Estimates from a network trained on simulations for possibly hypothetical materials.

We ran ML-r2SCAN+rVV10 with HSE06 band edges on As2Te3(201) [C2/m] on a Rb2Se(110) [Fm-3m] substrate, lattice match 2 and found that its valence band offset ΔE_v (positive if lower in the substrate) is 0.37 eV.

When Mg3Sb2(10-11) [P-3m1] on a Ga2O3(0001) [R-3c] substrate, lattice match 2 is calculated with ML-r2SCAN+rVV10 with HSE06 band edges, the valence band offset ΔE_v (positive if lower in the substrate) is 4.09 eV.

When BaMg2As2(0001) [P-3m1] on a MgAl2O4(111) [Fd-3m] substrate is calculated with ML-r2SCAN+rVV10 with HSE06 band edges, the valence band offset ΔE_v (positive if lower in the substrate) is 3.64 eV.

We ran ML-r2SCAN+rVV10 with HSE06 band edges on P-3m1 CaMg2Sb2(0001) on F-43m CdS(110) and found that its valence band offset ΔE_v (positive if lower in the substrate) is 1.56 eV.